Machine-learning estimates, not calculations

At the estimated r²SCAN+rVV10 level, GeSb<sub>2</sub>Te<sub>4</sub>(0001) [R-3m] on top of BaSe<sub>3</sub>(100) [P-42<sub>1</sub>m] shows a work per unit area to separate the interface into two free surfaces of 0.34 J m⁻². According to estimated r²SCAN+rVV10, C(110) [Fd-3m] on top of Al<sub>2</sub>O<sub>3</sub>(01-12) [R-3c] has a work per unit area to separate the interface into two free surfaces of 1.15 J m⁻². At the estimated r²SCAN+rVV10 level, PrCd(100) [Pm-3m] on top of Mg(10-11) [P6<sub>3</sub>/mmc] shows a work per unit area to separate the interface into two free surfaces of 1.49 J m⁻². At the estimated r²SCAN+rVV10 level, Fm-3m HgF2(110) on F-43m ZnSe(100) shows a work per unit area to separate the interface into two free surfaces of 1.3 J m⁻². At the estimated r²SCAN+rVV10 level, Zr<sub>2</sub>InN(0001) [P6<sub>3</sub>/mmc] on top of ScRh<sub>3</sub>(111) [Pm-3m] shows a work per unit area to separate the interface into two free surfaces of 4.83 J m⁻². According to estimated r²SCAN+rVV10, P<sub>2</sub>O<sub>5</sub>(100) [Pnma] on top of Rb<sub>2</sub>TeCl<sub>6</sub>(100) [Fm-3m] has a work per unit area to separate the interface into two free surfaces of 0.19 J m⁻². According to estimated r²SCAN+rVV10, Fm-3m GeTe(100) on R-3c LaAlO3(11-20) has a work per unit area to separate the interface into two free surfaces of 0.6 J m⁻². According to estimated r²SCAN+rVV10, KNdTe<sub>2</sub>(0001) [R-3m] on top of Mg<sub>2</sub>Sn(111) [Fm-3m] has a work per unit area to separate the interface into two free surfaces of 0.49 J m⁻². At the estimated r²SCAN+rVV10 level, Ru(10-10) [P6<sub>3</sub>/mmc] on top of BaTe<sub>2</sub>(100) [I4/mcm] (remark: this method failed a lab check: work of separation) shows a work per unit area to separate the interface into two free surfaces of 2.2 J m⁻². At the estimated r²SCAN+rVV10 level, NdPt<sub>2</sub>(100) [Fd-3m] on top of Co<sub>3</sub>O<sub>4</sub>(100) [Fd-3m] (remark: this method failed a lab check: work of separation) shows a work per unit area to separate the interface into two free surfaces of 4.38 J m⁻². According to estimated r²SCAN+rVV10, TiSi<sub>2</sub>(010) [Fddd] on top of Bi<sub>2</sub>Se<sub>3</sub>(0001) [R-3m] (remark: this method failed a lab check: work of separation) has a work per unit area to separate the interface into two free surfaces of 0.69 J m⁻². At the estimated r²SCAN+rVV10 level, CaCrO<sub>4</sub>(110) [I4<sub>1</sub>/amd] on top of Cu<sub>2</sub>O(111) [Pn-3m] shows a work per unit area to separate the interface into two free surfaces of 1.12 J m⁻². According to estimated r²SCAN+rVV10, PtCoO<sub>2</sub>(0001) [R-3m] on top of ScAl<sub>3</sub>N<sub>4</sub>(010) [Cm] [wurtzite (11-20)] (remark: this method failed a lab check: work of separation) has a work per unit area to separate the interface into two free surfaces of 4 J m⁻². At the estimated r²SCAN+rVV10 level, Cr(111) [Im-3m] on top of ZrRu(110) [Pm-3m] shows a work per unit area to separate the interface into two free surfaces of 3.61 J m⁻². According to estimated r²SCAN+rVV10, PtCoO<sub>2</sub>(01-12) [R-3m] on top of Yb(111) [Fm-3m] has a work per unit area to separate the interface into two free surfaces of 2.97 J m⁻². According to estimated r²SCAN+rVV10, P42/n Zr3Si(100) on Fd-3m ZrMo2(100) has a work per unit area to separate the interface into two free surfaces of 4.39 J m⁻². According to estimated r²SCAN+rVV10, Mo<sub>2</sub>C(010) [Pbcn] on top of Ir<sub>2</sub>Si(100) [Pnma] has a work per unit area to separate the interface into two free surfaces of 5.17 J m⁻². At the estimated r²SCAN+rVV10 level, KTaO<sub>3</sub>(110) (cubic perovskite structure) with an Al(111) overlayer (remark: this method failed a lab check: a work of adhesion's change between two substrates) shows a reversible work per unit area to separate the interface into two free surfaces of 1.06 J m⁻². According to estimated r²SCAN+rVV10, TiAl(110) [P4/mmm] on top of TiW(100) [Fd-3m] [bcc (100)] has a work per unit area to separate the interface into two free surfaces of 3.32 J m⁻². According to estimated r²SCAN+rVV10, KCl(001) (rock salt structure) with a CuPd(110) overlayer (remark: this method failed a lab check: a work of adhesion's change between two substrates) has a reversible work per unit area to separate the interface into two free surfaces of 0.54 J m⁻². At the estimated r²SCAN+rVV10 level, TiO<sub>2</sub>(100) (rutile structure) with a Cu(001) overlayer (remark: this method failed a lab check: a work of adhesion's change between two substrates) shows a reversible work per unit area to separate the interface into two free surfaces of 0.92 J m⁻². According to estimated r²SCAN+rVV10, Pm-3m NdB6(111) on R-3 NaBiO3(0001) (remark: this method failed a lab check: work of separation) has a work per unit area to separate the interface into two free surfaces of 2.88 J m⁻². At the estimated r²SCAN+rVV10 level, MgPd(111) [Pm-3m] on top of MgB<sub>2</sub>(10-11) [P6/mmm] shows a work per unit area to separate the interface into two free surfaces of 2.5 J m⁻². According to estimated r²SCAN+rVV10, Si<sub>3</sub>N<sub>4</sub>(0001) (α-silicon nitride structure) with a Cu(111) overlayer (remark: this method failed its lab check) has a reversible work per unit area to separate the interface into two free surfaces of 1.75 J m⁻². At the estimated r²SCAN+rVV10 level, Ti-terminated Ti<sub>2</sub>SnC(0001) (211 MAX structure) with a Ba(110) overlayer (remark: this method has passed no lab check, and failed one on pairs that react) shows a reversible work per unit area to separate the interface into two free surfaces of 1.75 J m⁻². According to estimated r²SCAN+rVV10, Cu<sub>3</sub>Al(021) [Pmmn] on top of Mo(110) [Im-3m] has a work per unit area to separate the interface into two free surfaces of 3.8 J m⁻². At the estimated r²SCAN+rVV10 level, TaNi<sub>3</sub>(010) [Pmmn] on top of Zn<sub>2</sub>SnO<sub>4</sub>(001) [Imma] [spinel (100)] (remark: this method failed a lab check: work of separation) shows a work per unit area to separate the interface into two free surfaces of 3.2 J m⁻². According to estimated r²SCAN+rVV10, Cmcm LaRh(001) on P-3m1 CaMg2As2(0001) (remark: this method failed a lab check: work of separation) has a work per unit area to separate the interface into two free surfaces of 1.48 J m⁻². At the estimated r²SCAN+rVV10 level, PdCoO<sub>2</sub>(01−12) (delafossite structure) with a RuAl(110) overlayer (remark: this method has passed no lab check, and failed one on pairs that react) shows a reversible work per unit area to separate the interface into two free surfaces of 2.81 J m⁻². According to estimated r²SCAN+rVV10, CeO<sub>2</sub>(110) [Fm-3m] on top of C(111) [Fd-3m] has a work per unit area to separate the interface into two free surfaces of 1.45 J m⁻². At the estimated r²SCAN+rVV10 level, ZrSi(210) (FeB structure) with a Ba(110) overlayer (remark: this method has passed no lab check, and failed one on pairs that react) shows a reversible work per unit area to separate the interface into two free surfaces of 1.49 J m⁻². At the estimated r²SCAN+rVV10 level, P63/mmc Ta4AlC3(0001) on R-3c LaCuO3(11-20) shows a work per unit area to separate the interface into two free surfaces of 5.35 J m⁻².